Machine-learning estimates, not calculations

With ML-estimated r2SCAN+rVV10, we obtain for body-centered cubic Mo (100) with a cubic YPt3 (100) overlayer a work of separation of 4.96 J/m².
With ML-estimated r2SCAN+rVV10, we obtain for fcc Cu (100) with a hexagonal Hf5Ge3 (0001) overlayer a work of separation of 3.48 J/m².
With ML-estimated r2SCAN+rVV10, we obtain for cubic YB12 (111) with a cubic LuS (100) overlayer a work of separation of 3.64 J/m².
With ML-estimated r2SCAN+rVV10, we obtain for C2/c Cu6Sn5(001) on P63mc CdSe(10-10) (remark: this method failed a lab check: work of separation) a work of separation of 0.8 J/m².
With ML-estimated r2SCAN+rVV10, we obtain for hexagonal MoC (10-10) with a hexagonal Ru (10-10) overlayer a work of separation of 5.6 J/m².
With ML-estimated r2SCAN+rVV10, we obtain for rhombohedral ZnGeO3 (0001) with a hexagonal PdTe (10-10) overlayer (remark: this method failed a lab check: work of separation) a work of separation of 0.44 J/m².
With ML-estimated r2SCAN+rVV10, we obtain for Sc (0001)/Al-terminated 211 MAX-type Ti2AlN (0001) (remark: this method has passed no lab check, and failed one on pairs that react) a work of separation of 3.01 J/m².
With ML-estimated r2SCAN+rVV10, we obtain for monoclinic Ga2Se3 (010) with a fcc Cu (111) overlayer (remark: this method failed a lab check: work of separation) a work of separation of 1.31 J/m².
With ML-estimated r2SCAN+rVV10, we obtain for CsCl-type TiRe (111) with a body-centered cubic Mo (111) overlayer a work of separation of 8.06 J/m².
Calculations on Pm-3m Ni3Si(100) on Fm-3m AgCl(100) with ML-estimated r2SCAN+rVV10 (remark: this method failed a lab check: work of separation) yield a work of separation of 1.71 J/m².
With ML-estimated r2SCAN+rVV10, we obtain for cubic AlAs (111)A with a trigonal MgBe2N2 (0001) overlayer a work of separation of 0.85 J/m².
With ML-estimated r2SCAN+rVV10, we obtain for t-HfO2 (001) with a rhombohedral NaInS2 (10-14) overlayer a work of separation of 0.61 J/m².
With ML-estimated r2SCAN+rVV10, we obtain for Fm-3m PaAs(100) on R3m InSe(0001) (remark: this method failed a lab check: work of separation) a work of separation of 0.57 J/m².
With ML-estimated r2SCAN+rVV10, we obtain for P63/mmc Hf(10-10) on I4/mmm HfH2(112) a work of separation of 3.97 J/m².
With ML-estimated r2SCAN+rVV10, we obtain for Fm-3m CaS(100) on Pmn21 Te2SO7(010) a work of separation of 0.17 J/m².
With ML-estimated r2SCAN+rVV10, we obtain for cubic CdS (111)B with an α-Ta (111) overlayer (remark: this method failed a lab check: work of separation) a work of separation of 2.93 J/m².